{"compound": "tetragonal Au1 Ca2 Si2 U3", "space_group": "P4/mmm", "method": "ML-r²SCAN", "product of resistivity and mean free path [×10⁻¹⁶ Ω m²]": 42.3}
{"compound": "monoclinic As1 Co2 N2 Sb2 Y3", "space_group": "Cm", "method": "ML-r²SCAN", "product of resistivity and mean free path [×10⁻¹⁶ Ω m²]": 35.0}
{"compound": "Sr2V2Au", "space_group": "C2/c", "method": "ML-r²SCAN", "product of resistivity and mean free path [×10⁻¹⁶ Ω m²]": 44.3}
{"compound": "YCuZn11", "space_group": "C2/m", "method": "ML-r²SCAN", "product of resistivity and mean free path [×10⁻¹⁶ Ω m²]": 13.9}